The numbers that follow are not calculations or measurements: all are machine-learned estimates of what the specified method would give. Some random noise has been added.

With the ML-predicted HSE06 functional, the neutral-state binding energy for a pair of adjacent defects in InGaAs2 comprising an extra Ru atom between lattice sites and Sr occupying one In site works out to 1.32 eV.
ML-predicted HSE06 puts the incremental interstitial binding energy for the defect in Si (Fd-3m) made by adding interstitial Hf to a vacancy with three Zn on neighbouring lattice sites (remark: all defects neutral) at about 2.48 eV.
Within ML-predicted r2SCAN+rVV10, the relaxed interfacial work of separation for Os(0001) deposited over Zr impurities at 1.8e14 cm⁻² on TaN(10-11) (ε-TaN structure) (remark: this method has passed no lab check, and failed one on pairs that react) comes to 3.06 J/m².
Turning to the Sn(100)/Al2O3(100) (β-gallia structure) junction incorporating 3.1e14 atoms/cm² of O (remark: not checked against measurements), the ML-predicted r2SCAN work of separation (relaxed separated slabs minus the joined interface, per unit area, with the impurity on its preferred side) amounts to 0.36 J/m².
In the case of a layer of W(110) on a substrate of Ti-ended Mn5Si3-type Ti5Si3(0001) with H at an areal density of 3.1 nm^-2 sandwiched between them (remark: this method has passed no lab check, and failed one on pairs that react), the impurity-modified work of separation from ML-predicted r2SCAN+rVV10 is about 3.2 J/m².
Next is a defect pair in SiGe with a single Co atom replacing Si next to substitutional Ta on the Ge site, where ML-predicted HSE06 puts the neutral binding energy (referenced to the two isolated neutral defects, positive if pairing is favoured) at about 2.41 eV.
Based on ML-predicted r2SCAN+rVV10, the relaxed separation work (lower of the values for leaving the impurity on the film or on the substrate) for an overlayer of Rh(001) on SiC(10-10) (4H structure) with N at 2.2 atoms per nm² at the buried interface (remark: this method failed its lab check) is estimated at 3.9 J/m2.
The ML-predicted HSE06 number for the binding energy (energy released when two neutral defects form a neutral pair) of substitutional H adjacent to interstitial N in germanium is 2.3 eV.
In the case of a pair of adjacent defects in bulk 2H-WSe2 comprising one In atom in place of a host W atom and a single Cu interstitial (remark: all defects neutral), the pair binding energy from ML-predicted HSE06 is 1.37 eV.
Going by ML-predicted r2SCAN, the relaxed work of separation for the TiAl(101)/TaN-ended Ta2N(11-21) (ε-Fe2N structure) interface after the addition of 0.81 ML of F (remark: not checked against measurements) should be 0.9 J/m².
The ML-predicted HSE06 functional places the interstitial trapping energy (energy before capture minus energy after, neutral charge states throughout) for the dopant-decorated vacancy Be4V in Si with Mo at an interstitial site attached at 2.37 eV.
The ML-predicted r2SCAN value of the interface segregation energy (lowest-energy interface site minus semiconductor bulk site) for Fe at an interstitial site at the interface of Sc5Sn3 on Si(001) (remark: an idealized interface) is about -1.9 eV.
For Si containing one Ru atom in an interstitial position attached to the In2V complex, the interstitial trapping energy (energy before capture minus energy after, neutral charge states throughout) at the ML-predicted HSE06 level of theory is about 2.53 eV.
We report the ML-predicted HSE06 neutral binding energy (referenced to the two isolated neutral defects, positive if pairing is favoured) for the first-neighbour pair formed by the Cr interstitial and one vanadium atom in an interstitial position in diamond as 4.52 eV.
The ML-predicted HSE06 prediction for the defect binding energy (pair and separate parts all uncharged, positive means bound) of the first-neighbour pair formed by the Au_W substitutional defect and the Na-on-W substitution in WSe2 (P63/mmc) is 0.74 eV.
Method: ML-predicted HSE06; property: neutral binding energy (referenced to the two isolated neutral defects, positive if pairing is favoured); structure: a single S vacancy immediately neighbouring Ni on the W sublattice in monolayer WS2; value: 1.89 eV.
The short answer is that the ML-predicted HSE06 complex binding energy (sum of the two neutral formation energies minus that of the neutral pair) for the first-neighbour pair formed by the Bi-on-Ge substitution and the Si monovacancy in SiGe, ordered as zinc blende (the real alloy is random) is about 1.6 eV.
Note on interstitial Ti at an interface site in the Mo2C/SiGe(001) stack (remark: an idealized interface): interface segregation energy (lowest-energy interface site minus semiconductor bulk site) with ML-predicted r2SCAN is -3.05 eV.
